Calculated results with some random noise added

crystal  case  functional  binding energy for E_F pinned at mid-gap [eV]
α-Al2O3  interstitial H immediately neighbouring the F-on-O substitution  approximate HSE06  -0.26